FeTiB amorphous alloy (atomic ratio Fe:Ti:B = 63:21:16) / ML-DFT-r2SCAN (remark: a learned potential made the glass; the modulus is about 15% above a fully relaxed glass's) / Young's modulus E: 149 GPa
a-Si$_{29.6}$Ba$_{10.4}$Al$_{3.5}$O$_{19.8}$N$_{36.7}$ / ML-r2SCAN+rVV10 (remark: a learned potential made the glass) / Young's modulus E: 110 GPa
a-BCN:H (18 at.% B, 29 at.% C, 50 at.% N and 3 at.% H, 2.925 g/cm3) / ML-r2SCAN+rVV10 (remark: a learned potential made the glass) / Young's modulus E: 428 GPa
a-B$_3$Te$_7$ / ML-DFT-r2SCAN (remark: a learned potential made the glass; the modulus is about 15% above a fully relaxed glass's) / Young's modulus E: 23.0 GPa
a-Ge$_{18}$W$_{11.5}$O$_{70.5}$ / ML-r2SCAN+rVV10 (remark: a learned potential made the glass) / Young's modulus E: 38.7 GPa
a-ZrNbP (atomic ratio Zr:Nb:P = 46:10:44) / ML-DFT-r2SCAN (remark: a learned potential made the glass; the modulus is about 15% above a fully relaxed glass's) / Young's modulus E: 144 GPa
amorphous Si52Co48 oxynitride with 68% N / ML-r2SCAN+rVV10 (remark: a learned potential made the glass) / Young's modulus E: 156 GPa
a-BaNH (atomic ratio Ba:N:H = 28:38:34, 2.505 g/cm3) / ML-r2SCAN+rVV10 (remark: a learned potential made the glass) / Young's modulus E: 72 GPa
a-ZnAsTe (atomic ratio Zn:As:Te = 33:11:56) / ML-r2SCAN+rVV10 (remark: a learned potential made the glass) / Young's modulus E: 28.4 GPa
a-Ti$_{15.7}$Zr$_{12.6}$Al$_{4.4}$Si$_{1.4}$O$_{65.9}$ / ML-r2SCAN+rVV10 (remark: a learned potential made the glass) / Young's modulus E: 130 GPa
a-AsSeS (atomic ratio As:Se:S = 22:38:40) / ML-r2SCAN+rVV10 (remark: a learned potential made the glass) / Young's modulus E: 12.2 GPa
a-Si$_{24.1}$Al$_{9.3}$Ca$_{5.5}$O$_{47.6}$N$_{13.4}$ / ML-r2SCAN+rVV10 (remark: a learned potential made the glass) / Young's modulus E: 108 GPa
amorphous P6Se75Ge19 / ML-r2SCAN+rVV10 (remark: a learned potential made the glass) / Young's modulus E: 13.4 GPa
a-BCN (atomic ratio B:C:N = 38:8:54, 3.114 g/cm3) / ML-r2SCAN+rVV10 (remark: a learned potential made the glass) / Young's modulus E: 502 GPa
a-In$_{21.9}$Al$_{8.3}$Sn$_{5.7}$W$_{1.9}$O$_{62.3}$ / ML-r2SCAN+rVV10 (remark: a learned potential made the glass) / Young's modulus E: 113 GPa
a-PtTeSeS (atomic ratio Pt:Te:Se:S = 27:31:36:6) / ML-r2SCAN+rVV10 (remark: a learned potential made the glass) / Young's modulus E: 29.1 GPa
a-Ta$_{14.8}$Te$_{13.3}$Si$_{2.8}$O$_{69.1}$ / ML-r2SCAN+rVV10 (remark: a learned potential made the glass) / Young's modulus E: 67 GPa
a-In$_{14.4}$Zn$_{11}$Sn$_8$W$_{4.5}$O$_{62.1}$ / ML-r2SCAN+rVV10 (remark: a learned potential made the glass) / Young's modulus E: 99 GPa
a-Si:H (64 at.% Si and 36 at.% H, 1.948 g/cm3) / ML-r2SCAN+rVV10 (remark: a learned potential made the glass) / Young's modulus E: 64 GPa
a-Sn$_{14}$In$_{9.7}$Zn$_9$Ga$_{6.2}$O$_{61}$ / ML-r2SCAN+rVV10 (remark: a learned potential made the glass) / Young's modulus E: 115 GPa
amorphous Hf67Nb17Ti9Zn7 oxide / ML-r2SCAN+rVV10 (remark: a learned potential made the glass) / Young's modulus E: 133 GPa
amorphous Ta62Ge25Ti13 oxide / ML-r2SCAN+rVV10 (remark: a learned potential made the glass) / Young's modulus E: 85 GPa
a-Si$_{27.8}$Zn$_{5.2}$Ta$_{1.7}$O$_{65.2}$ / ML-r2SCAN+rVV10 (remark: a learned potential made the glass) / Young's modulus E: 62 GPa
a-Al$_{17.3}$Hf$_{12.3}$Pb$_{6.5}$Si$_{2.3}$O$_{61.6}$ / ML-r2SCAN+rVV10 (remark: a learned potential made the glass) / Young's modulus E: 103 GPa
a-Sn$_{20.8}$Al$_{7.5}$In$_{7.5}$O$_{64.2}$ / ML-r2SCAN+rVV10 (remark: a learned potential made the glass) / Young's modulus E: 131 GPa
amorphous Zr45Ta18Se37 / ML-r2SCAN+rVV10 (remark: a learned potential made the glass) / Young's modulus E: 92 GPa
a-PdCN (atomic ratio Pd:C:N = 46:39:15, 2.812 g/cm3) / ML-r2SCAN+rVV10 (remark: a learned potential made the glass) / Young's modulus E: 213 GPa
amorphous Fe57Ga31Si12 / ML-DFT-r2SCAN (remark: a learned potential made the glass; the modulus is about 15% above a fully relaxed glass's) / Young's modulus E: 126 GPa
a-In$_{16.6}$Ga$_{14.6}$Sn$_{7.3}$O$_{61.5}$ / ML-r2SCAN+rVV10 (remark: a learned potential made the glass) / Young's modulus E: 116 GPa
amorphous Zr78B22 at 2.238 g/cm³ / ML-r2SCAN+rVV10 (remark: a learned potential made the glass) / Young's modulus E: 93 GPa
amorphous Si45H33C22 at 2.148 g/cm³ / ML-r2SCAN+rVV10 (remark: a learned potential made the glass) / Young's modulus E: 104 GPa
a-GeSiSe (atomic ratio Ge:Si:Se = 26:13:61) / ML-r2SCAN+rVV10 (remark: a learned potential made the glass) / Young's modulus E: 18.6 GPa